Approximate values: calculated results with some random noise added.

The value we adopt for the approximate r2SCAN+rVV10 with HSE06 band edges electron barrier from PtTe2 into WS2 of the WS2/PtTe2 vdW heterojunction is about -0.16 eV.
The table lists the approximate r2SCAN+rVV10 with HSE06 band edges electron barrier from GeH into GaS for the GaS/GeH vdW heterojunction as about -0.5 eV.
The electron barrier from MoSTe into WTeS obtained with approximate r2SCAN+rVV10 with HSE06 band edges for the WTeS/MoSTe vdW heterojunction is about -1.3 eV.
Applied to the WSSe/GaTe vdW heterojunction, approximate r2SCAN+rVV10 with HSE06 band edges gives the electron barrier from GaTe into WSSe as about 0.2 eV.
Approximate r2SCAN+rVV10 with HSE06 band edges | SnS on MoS2 | electron barrier from MoS2 into SnS | 0.86 eV
For the PtTe2/HfSeS vdW heterojunction (remark: unreliable, as it has next to no gap), we find the approximate r2SCAN+rVV10 with HSE06 band edges electron barrier from HfSeS into PtTe2 to be 0.63 eV.
For the SrFI/SiH vdW heterojunction, the electron barrier from SiH into SrFI at the approximate r2SCAN+rVV10 with HSE06 band edges level of theory is about 0.87 eV.
Approximate r2SCAN+rVV10 with HSE06 band edges predicts the electron barrier from Bi2Te3 into ZrNBr for the ZrNBr/Bi2Te3 vdW heterojunction to be about 0.20 eV.
Our approximate r2SCAN+rVV10 with HSE06 band edges estimate of the electron barrier from Mo0.25W0.75S2 into PtSe2 for PtSe2 on Mo0.25W0.75S2 is about -0.09 eV.
Modelling ZrS2 on ZrSeS with approximate r2SCAN+rVV10 with HSE06 band edges, one finds that the electron barrier from ZrSeS into ZrS2 is -0.36 eV.
For the BiOCl/CdPSe3 vdW heterojunction, the electron barrier from CdPSe3 into BiOCl expected from approximate r2SCAN+rVV10 with HSE06 band edges is about -0.85 eV.
For the SnS2/Mo0.75W0.25S2 vdW heterojunction, approximate r2SCAN+rVV10 with HSE06 band edges gives the electron barrier from Mo0.75W0.25S2 into SnS2 as about -0.5 eV.
Result for the HfS2/ZrS3 vdW heterojunction, approximate r2SCAN+rVV10 with HSE06 band edges level, electron barrier from ZrS3 into HfS2: about 0.17 eV.
The approximate r2SCAN+rVV10 with HSE06 band edges electron barrier from SnS into Bi2Te2Se for Bi2Te2Se on SnS is -1.80 eV.
The approximate r2SCAN+rVV10 with HSE06 band edges electron barrier from arsenene into ZnPS3 for the ZnPS3/arsenene vdW heterojunction is about 0.56 eV.
We report the approximate r2SCAN+rVV10 with HSE06 band edges electron barrier from HfNI into PtSSe for the PtSSe/HfNI vdW heterojunction as -0.2 eV.
In the case of the Mo0.5W0.5Se2/PtSSe vdW heterojunction, the electron barrier from PtSSe into Mo0.5W0.5Se2 from approximate r2SCAN+rVV10 with HSE06 band edges is 0.36 eV.
Here the electron barrier from HfSe2 into WSi2N4 for the WSi2N4/HfSe2 vdW heterojunction is given by approximate r2SCAN+rVV10 with HSE06 band edges as 1.46 eV.
